In place of calculations or measurements, all entries below give a machine-learned model's estimate of what the named method would yield. Some random noise has been added.

For a defect pair in germanium with a substitutional Cr atom next to the Cd_Ge substitutional defect, the binding energy (neutral pair relative to its separate neutral parts, positive if bound) expected from ML-predicted HSE06 is 0.3 eV.
The short answer is that the ML-predicted HSE06 defect-pair binding energy for the nearest-neighbour configuration of B on the Si sublattice and a single Fe interstitial in SiGe, ordered as zinc blende (the real alloy is random) (remark: all defects neutral) is about 1.4 eV.
Q: What is the ML-predicted HSE06 defect-pair binding energy for silicon containing an extra Fe atom between lattice sites and a substitutional Ti atom as nearest neighbours (remark: all defects neutral)? A: 1.69 eV.
In the ML-predicted HSE06 description of an extra vanadium atom between lattice sites bound to a vacancy with one Bi on neighbouring lattice sites in germanium, the interstitial detachment energy (cost of moving the added interstitial far from the cluster, all species neutral) is 2.5 eV.
With ML-predicted HSE06, the overall cluster binding energy (all species neutral, positive when more stable than the fully separated parts) for a single SnC3V defect in Si (Fd-3m) is 1.9 eV.
Estimated interstitial trapping energy for the Cu_i defect held at a vacancy decorated with two Sb on adjacent substitutional sites in germanium (remark: all defects neutral) (ML-predicted HSE06): 2.90 eV.
